ML-r2SCAN predicts that CV on amorphous alumina (remark: a learned potential made the glass) has an unrelaxed work of separation of 0.98 J/m^2.

ML-r2SCAN with HSE06 band edges predicts that Nb2AlC in contact with aluminum antimonide (001) (remark: this method failed a lab check) has an E_c − E_F at the interface of 0.84 eV.

ML-r2SCAN gives Cu5GaRb2 (I4/mmm) a formation enthalpy of 0.12 eV/atom.

ML-r2SCAN predicts that Th2Pa3Al2Os2 (P6_3/mmc) has an elastic shear modulus of 43.4 GPa.

ML-r2SCAN predicts that Ta2Co in contact with silicon (111), with Ca segregation has an interface energy of 0.13 J/m^2.

ML-r2SCAN gives Y7In5Pd9 (P1) a plasma frequency of 2.57 eV.

an ML model of a dielectric-dependent hybrid+SOC predicts that β-Al0.5In0.25Ga1.25O3/β-AlxIn1−xGaO3 (x = 0.75), pseudomorphic on β-Al0.25Ga1.75O3(001) (remark: this method failed a lab check) has a valence-band edge of β-Al0.5In0.25Ga1.25O3 above that of β-Al0.75In0.25GaO3 of 0.10 eV.

ML-r2SCAN gives Sc3RhGaAl2Ge2 (C2/m) a bulk elastic modulus of 111 GPa.

ML-r2SCAN gives BiAuO3 (Pbcm) an effective mass of electrons of 0.94 m_0.

ML-r2SCAN predicts that N in the Pt matrix (T = 400 K) has a free energy change per solute atom on segregation from the bulk to grain boundaries of -0.45 eV.

ML-RPBE gives the (100) surface of DyPd2Ga (Pnma) a RPBE adsorption energy of N of -0.17 eV.

ML-r2SCAN predicts that amorphous Ge92Al8 oxide (remark: a learned potential made the glass) has a form. energy of -2.17 eV/atom.

ML-HSE06+SOC predicts that Zn0.8125Mg0.1875Se/Al0.125Ga0.875As on GaAs(001) (remark: this method failed a lab check) has a conduction-band edge of Al0.125Ga0.875As above that of Zn0.8125Mg0.1875Se of -0.02 eV.

ML-r2SCAN+rVV10 with HSE06 band edges gives Cl incorporated on the Se sublattice in Rb2Se2 (P-62m) (remark: further charges may be stable) a transition level ε(−/0) measured from the VBM of 0.81 eV.

ML-r2SCAN gives HfGe in contact with cadmium sulfide (000-1) an interface energy of -0.51 J/m^2.

ML-r2SCAN+rVV10 with HSE06 band edges predicts that R-3m GST124 (0001) covered by Fm-3m ytterbium (111) (remark: this method failed a lab check) has an E_c − E_F at the interface of -0.09 eV.

ML-r2SCAN predicts that the (001) surface of AuIn3O6 (P-1) has an E_surf of 0.93 J/m^2.

an ML model of the study of a defect (r2SCAN+rVV10, against HSE06's band edges) predicts that interstitial Cu in Nb6Te10S5 (R3m) (remark: further charges may be stable) has a defect formation energy (DFE) with E_F at the center of the band gap, under defect-favoring growth conditions of 0.30 eV.

ML-HSE06+SOC gives Si1−xGex (x = 0.9375)/germanium, pseudomorphic on Ge(110) (remark: this method failed a lab check) a conduction-band edge of Ge above that of Si0.0625Ge0.9375 of 0.01 eV.

ML-r2SCAN predicts that Rb3Pb2PaO6 (P-3m1) has a hole eff. mass of 2.00 m_0.

ML-r2SCAN predicts that the (01-13) surface of Ta3O2N (P-3m1) has a workfunction of 3.83 eV.

ML-r2SCAN predicts that amorphous Si82Y10Sr8 oxide (remark: a learned potential made the glass) has an estimated electronic band gap taking tail states into account of 4.66 eV.

ML-r2SCAN+rVV10 predicts that amorphous Al70Y30 oxide (remark: a learned potential made the glass) has an energy of formation from the elements of -3.43 eV/atom.

ML-r2SCAN predicts that a-Mo61Ta27Ni12 (at.%) (remark: a learned potential made the glass; the modulus is about 15% above a fully relaxed glass's) has an elastic modulus (E) of 158 GPa.

ML-r2SCAN+rVV10 predicts that the (310) surface of Ta5Mo4 (I4/mmm) has a workfunction of 4.10 eV.

ML-r2SCAN gives NbV2W2 (R-3m) an estimated band gap E_g of 0.00 eV.

ML-r2SCAN+rVV10 with HSE06 band edges gives TiO2-terminated strontium titanate (001) with a silver (111) overlayer an E_c − E_F at the interface of 0.27 eV.

ML-r2SCAN predicts that Fr4HfO5 (Pm-3) has an effective mass of electrons of 0.48 m_0.

ML-r2SCAN predicts that Pb2LuTaO6 (P-1) has an average LTC at 300 K excluding isotope scattering, from r2SCAN Boltzmann transport calculations of 1.27 W m⁻¹ K⁻¹.

ML-r2SCAN+rVV10 gives melt-quenched amorphous (Nb2O5)0.575(SiO2)0.252(GeO2)0.173 (remark: a learned potential made the glass) a density of 3.79 g/cm3.

ML-r2SCAN+rVV10 gives Te and Se on each other's sites in Y7Ti2Te2Se9 (I4/mmm) (charge: 0) an energy cost of swapping two nearby atoms of -0.09 eV.

ML-r2SCAN predicts that Sc2SiO5 (scandium oxyorthosilicate) (P4_2/mnm) has an estimated band gap E_g of 4.30 eV.